Within ML-r2SCAN+rVV10, a hexagonal HfB2 (10-11)/cubic CdO (100) junction (remark: this method failed a lab check) is found to have a work of separation W_sep of 2.36 J/m2.